* glassy C:H (27 at.% H, density 1.731 g/cm³): ML-r2SCAN+rVV10 (remark: a learned potential made the glass) E-modulus 118 GPa
* CuZn(110) on Sr2TiO4(001) (K2NiF4 structure): ML-r2SCAN+rVV10 (remark: this method failed a lab check) work of separation 0.91 J m⁻²
* orthorhombic intermetallic SrMg₃Al₂ (Cmmm): ML-LDA rigidity modulus 27.2 GPa
* tetragonal intermetallic CuPdAu (I4mm), (110) surface plane: an ML model of the study of adsorption in HSE06 (starting from r2SCAN+rVV10's structures) DFT-HSE06 adsorption energy of atomic hydrogen -0.34 eV
* amorphous Al57La43 oxide: ML-r2SCAN+rVV10 (remark: a learned potential made the glass) E-modulus 97 GPa
* amorphous Ge55As16Se29: ML-HSE06 (remark: a learned potential made the glass) predicted energy gap excluding band tails 1.56 eV
* orthorhombic Ba₂ZnSe₃ (barium zinc selenide) (Cmc2₁), lanthanum replacing barium, in the growth that favours it most: ML-r2SCAN with HSE06 band edges (remark: further charges may be stable) formation energy (E_F = E_g/2) -0.18 eV
* Rh2Si on GaN(0001): ML-r²SCAN interfacial energy 1.77 J m⁻²
* rhombohedral intermetallic Np₂Pt₂In (R-3m), (10-110) surface plane: an ML model of the study of adsorption in HSE06+D4 (starting from r2SCAN's structures) ΔE_ads of H (HSE06-D4) -0.52 eV
* tetragonal intermetallic BaPdSn₃ (I4mm): ML-r²SCAN (remark: without LO-TO splitting) highest optical phonon frequency at Γ 167 cm⁻¹
* RhSi (110) (FeSi structure) with a Cu (001) overlayer: ML-r2SCAN+rVV10 (remark: this method failed a lab check) work of separation 3.00 J m⁻²
* trigonal Mn₂SrGeS₄ (P3₂21), (10-10) surface plane: ML-r2SCAN+rVV10 valence band maximum below the vacuum level 4.95 eV